Predictions of a model fitted to DFT for materials that may not exist

Calculations on Cs2KAlH6 [Fm-3m] with ML-DD-RSH-CAM with spin-orbit coupling yield a predicted band-gap energy of 5.05 eV. With ML-HSE06, we obtain for Na3Cu2SbO6 [P-1, No. 2] a predicted band-gap energy of 3.65 eV. With ML-HSE06, we obtain for C9H11Cl3N2Se3 [P-1, No. 2] a predicted band-gap energy of 2.49 eV. Calculations on KLaGe [Pnma] with ML-HSE06 yield a predicted band-gap energy of 0.73 eV.